These calculated values have been blurred a little, so none is exact.

For Al(Ga)–F(O) in β-gallium sesquioxide (C2/m), the lowest energy found relative to the nearest-neighbour configuration for defects 3.53 Å apart in charge state +1 expected from approximate r2SCAN meta-GGA is 0.2 eV.
With the approximate r2SCAN meta-GGA functional, the lowest energy found relative to the nearest-neighbour configuration for defects 5.36 Å apart in charge state -2 for Ca on La's site next to Sr on La's site in rhombohedral LaAlO3 (R-3c) works out to 0.0 eV.
Next is B on Ge's site next to Bi on Ge's site in diamond-cubic Ge (Fd-3m), where approximate r2SCAN meta-GGA puts the lowest energy found relative to the nearest-neighbour configuration for defects 5.68 Å apart in charge state 0 at about 0.3 eV.
The lowest energy found relative to the nearest-neighbour configuration for defects 4.01 Å apart in charge state +1 that approximate r2SCAN meta-GGA assigns to C(Ge)–P(Ge) in germanium is about -0.65 eV.
What does approximate r2SCAN meta-GGA give for the lowest energy found relative to the nearest-neighbour configuration for defects 4.14 Å apart in charge state -1 of Nb(W)–V(Se) in 2H-tungsten(IV) selenide (P63/mmc)? about -0.1 eV.
Checked the approximate r2SCAN meta-GGA lowest energy found relative to the nearest-neighbour configuration for defects 3.85 Å apart in charge state 0 for Ga on Zn's site next to N on O's site in InGaZnO4 (P2/m, an ordered alloy) and got about 0.60 eV.
Within approximate r2SCAN meta-GGA, the lowest energy found relative to the nearest-neighbour configuration for defects 5.39 Å apart in charge state -2 for Na on Zn's site next to Na on Zn's site in zinc-blende ZnS (F-43m) comes to -0.24 eV.
Note on C(O)–Lu(Hf) in monoclinic hafnium(IV) oxide: lowest energy found relative to the nearest-neighbour configuration for defects 4.6 Å apart in charge state -3 with approximate r2SCAN meta-GGA is about -0.3 eV.
The value we adopt for the approximate r2SCAN meta-GGA lowest energy found relative to the nearest-neighbour configuration for defects 4.36 Å apart in charge state 0 of B on Si's site next to P on Si's site in 4H-SiC (P63mc) is 0.20 eV.
For Cl(O)–La(Al) in alpha-aluminum(III) oxide, the lowest energy found relative to the nearest-neighbour configuration for defects 4.16 Å apart in charge state +1 expected from approximate r2SCAN meta-GGA is about 0.51 eV.
Using approximate r2SCAN meta-GGA, we find that the lowest energy found relative to the nearest-neighbour configuration for defects 4.54 Å apart in charge state -2 for La(Hf)–N(O) in ordered Hf0.5Zr0.5O2 (Pc, an ordered alloy) is 0.0 eV.
The approximate r2SCAN meta-GGA result for the lowest energy found relative to the nearest-neighbour configuration for defects 3.53 Å apart in charge state 0 of N(O)–P(Si) in hafnium(IV) silicate (I41/amd) is about 0.9 eV.
For F on O's site next to Y on Zr's site in monoclinic ZrO2 (P21/c), the lowest energy found relative to the nearest-neighbour configuration for defects 3.96 Å apart in charge state 0 expected from approximate r2SCAN meta-GGA is 0.34 eV.
Estimated lowest energy found relative to the nearest-neighbour configuration for defects 3.48 Å apart in charge state 0 for N(O)–Ti(Ga) in beta-gallium sesquioxide (C2/m) (approximate r2SCAN meta-GGA): 0.83 eV.
According to approximate r2SCAN meta-GGA, the lowest energy found relative to the nearest-neighbour configuration for defects 4.54 Å apart in charge state -3 for La(Hf)–Sr(Hf) in monoclinic hafnium(IV) oxide (P21/c) equals -0.32 eV.
The approximate r2SCAN meta-GGA result for the lowest energy found relative to the nearest-neighbour configuration for defects 5.08 Å apart in charge state +2 of Ge(In)–Si(In) in c-diindium trioxide is 0.66 eV.
